Surrogate-model predictions

{"compound": "zinc-blende InP", "system": "O on P's site next to a vacancy of In", "method": "surrogate HSE06", "binding energy (positive if they attract) (between neutral defects) [eV]": 2.06}